Estimated by a model fitted to DFT

An extra H atom between lattice sites and interstitial Na on neighbouring sites in monoclinic ZrO2 was studied in estimated HSE06 (remark: shallow levels aren't counted), where its energy of the +2/0 transition below the conduction band bottom equals 1.48 eV.
Within ML-predicted hybrid DFT (HSE06), the complex formed by vanadium in an interstitial position and Na in an interstitial position in α-aluminum oxide [No. 167] (remark: shallow levels aren't counted) is found to have a (1−/2−) defect level below the bottom of the conduction band of 0.21 eV.
Within estimated HSE06, the Nb_Si-V_N pair in β-Si3N4 (remark: shallow levels aren't counted) is found to have a ε(0/-1) measured down from the conduction band edge of 2.39 eV.
Within ML-HSE06, substitutional tantalum on the tin sublattice next to an extra, interstitial chlorine atom in α-SnO [P4/nmm] (remark: shallow levels aren't counted) is found to have a +2/0 transition level relative to the CBM (downward) of 0.4 eV.
A lanthanum atom occupying a hafnium site paired with phosphorus at an oxygen site in monoclinic HfO2 was studied in surrogate HSE06 (remark: shallow levels aren't counted), where its transition level below conduction band (+6/+4) equals 4.41 eV.
Within ML-HSE06, a single K atom replacing Zn directly beside Fe at an interstitial site in zinc-blende ZnS [F-43m] (remark: shallow levels aren't counted) is found to have a transition level below conduction band (+1/0) of 1.98 eV.
Be replacing a Ti atom next to Te on the O site in anatase TiO2 was studied in ML-estimated HSE06 (remark: shallow levels aren't counted), where its transition level below conduction band (+4/+2) equals 1.85 eV.
Within ML-predicted HSE06, a nearest-neighbor pair of a Be interstitial and Mg replacing an Y atom in bixbyite Y2O3 (remark: shallow levels aren't counted) is found to have a transition level below conduction band (+2/+1) of 5.38 eV.
Interstitial K next to interstitial Li in quartz-type GeO2 was studied in ML-predicted HSE06 (remark: shallow levels aren't counted), where its +2/0 thermodynamic level below the CBM equals 1.62 eV.
The Cd_C-Ru_Si pair in 4H-SiC [P63mc] was studied in surrogate HSE06 (remark: shallow levels aren't counted), where its +2/+1 transition level relative to the CBM (downward) equals 2.77 eV.
Nb on Ga's site next to a vacancy of Ga in wurtzite GaN [P63mc] was studied in ML-predicted HSE06 (remark: shallow levels aren't counted), where its transition level below conduction band (+1/0) equals 2.2 eV.
Within ML-HSE06, a complex of the Ti_B substitutional defect and Si at a site normally held by B at nearest-neighbour separation in bulk hexagonal BN (remark: shallow levels aren't counted) is found to have a E_C − ε(0/-1) of 1.61 eV.
Within ML-HSE06, Ni in place of one Si atom next to Ti at a Si site in sinoite (Si2N2O) (remark: shallow levels aren't counted) is found to have a -2/-3 level below the conduction band minimum of 0.86 eV.
The nearest-neighbour configuration of the Co_i defect and an interstitial Cu atom in zircon, ZrSiO4 was studied in surrogate HSE06 (remark: shallow levels aren't counted), where its +2/+1 thermodynamic level below the CBM equals 1.6 eV.
The Al_Si-K_Si complex in alpha-quartz SiO2 was studied in ML-HSE06 (remark: shallow levels aren't counted), where its transition level below conduction band (-1/-2) equals 5.02 eV.
An extra, interstitial H atom beside a Ga_Be substitution in wurtzite BeO [P63mc] was studied in estimated HSE06 (remark: shallow levels aren't counted), where its transition level below conduction band (+2/0) equals 5.49 eV.
Within estimated HSE06, the Mo-on-In substitution directly beside the In vacancy in zinc-blende InP (remark: shallow levels aren't counted) is found to have a depth of the 0/-1 level below the CBM of 0.42 eV.
Within surrogate HSE06, the Ge_Mo-O_S complex in 2H-MoS2 [P63/mmc] (remark: shallow levels aren't counted) is found to have a distance of the -1/-2 level below the conduction band of 0.68 eV.
Within ML-HSE06, Sc substituting for Zn paired with Sn in place of one Zn atom in crystalline InGaZnO4, with Ga and Zn ordered in rows (remark: shallow levels aren't counted) is found to have a +3/+2 transition level relative to the CBM (downward) of 0.27 eV.
Within surrogate HSE06, the first-neighbour pair formed by Zn substituting for W and O substituting for Se in 2H-WSe2 (remark: shallow levels aren't counted) is found to have an energy of the 0/-1 transition below the conduction band bottom of 1.08 eV.
Within estimated HSE06, interstitial C next to interstitial Na in cubic diamond (C) (remark: shallow levels aren't counted) is found to have a transition level below conduction band (+1/0) of 2.9 eV.
One C atom in an interstitial position paired with Fe on the Zr sublattice at nearest-neighbour distance in Hf0.5Zr0.5O2 in hafnia's polar orthorhombic form, with Hf and Zr in alternate (001) planes was studied in ML-HSE06 (remark: shallow levels aren't counted), where its +4/+3 level below the conduction band minimum equals 5.03 eV.
A tantalum atom occupying a tin lattice site paired with the vanadium interstitial in tetragonal rutile tin(IV) oxide was studied in ML-HSE06 (remark: shallow levels aren't counted), where its (+3/+2) defect level below the bottom of the conduction band equals 0.86 eV.
Within ML-predicted HSE06, an extra, interstitial N atom beside a C atom at an interstitial site in germanium (remark: shallow levels aren't counted) is found to have a charge transition level (+1/0) below the conduction band minimum of 0.61 eV.